Rough figures, taken from calculations and perturbed at random.

The approximate r2SCAN+rVV10 with HSE06 band edges value of the valence band offset of GeSb2Te4 with respect to HfS2 for a GeSb2Te4 (0001) (R-3m)/HfS2 (0001) (P-3m1) stack is 1.67 eV.
Property: Em in the (0 1 0) plane; system: Sb_i diffusion in orthorhombic YF3 (charge state -1) (remark: The r2SCAN search in 64 sites also met a path whose top is at only about 0.5 eV; The lowest form's or the saddle's largest moves, in the smaller cell and then in HSE06, add up to over 0.8 Å, so HSE06's value is less sure); approximate DFT-HSE06 value: 0.7 eV.
Applied to the Zr-Zn pair (Zr_Al–Zn_Al) in wurtzite AlN, approximate DFT-HSE06 gives the Eb (neutral pair from neutral constituents, positive means attraction) as about 4.46 eV.
In the case of Sb substituting for Si in plane 2 (site 1, 4 Si neighbors) at the a-Ni0.50Si0.50/Si interface, sample 3, the segregation energy with respect to a bulk site from approximate HSE06 + SOC is about -0.70 eV.
Entry for a crystalline Pt3Ti gate on ZrO2 (remark: a learned potential made the glass): approximate DFT-r2SCAN unrelaxed work of separation = about 3.39 J m⁻².
With the approximate r2SCAN+rVV10 with HSE06 band edges functional, the conduction band offset of HfNI with respect to Mo0.5W0.5Se2 for HfNI on Mo0.5W0.5Se2 works out to -0.7 eV.
The approximate DFT-HSE06 prediction for the transition level ε(−1/−2) measured from the VBM of a vacancy on the Sb sublattice (V_Sb) in zinc blende GaSb (remark: v_Sb(-1) can rearrange into a lower defect; v_Sb(-2) can rearrange into a lower defect; v_Sb can rearrange into a lower defect; at or just beyond a band edge in HSE06) is about 1.06 eV.
Result for Au_i diffusion in θ-Al2O3 (charge state -1) (remark: In r2SCAN a form with the displaced host atom further from the guest, or the host further rearranged, lies up to 0.5 eV below the lowest compact form), approximate DFT-r2SCAN level, upper limit on E_mig for 3D diffusion: 3.60 eV.
Note that the approximate r2SCAN+rVV10 with HSE06 band edges valence band offset of InGaAs2 with respect to BaSnF6 for P-4m2 InGaAs2(100) [zincblende (110)] on R-3 BaSnF6(01-12) is about 5.47 eV.
The Em in the (0 0 1) plane obtained with approximate DFT-HSE06 for Pt_i diffusion in 4H-SiC (charge state 0) is about 0.80 eV.
With exchange and correlation described by approximate r2SCAN+rVV10 with HSE06 band edges, the conduction band offset of InSe with respect to Sr2Ge for an InSe (0001) (R3m)/Sr2Ge (100) (Pnma) stack is about -1.00 eV.
When the O-C pair (O_N–C_N) in c-BN is treated with approximate DFT-HSE06, the Eb (Fermi energy at the valence band edge, positive means attraction) is about -0.10 eV.
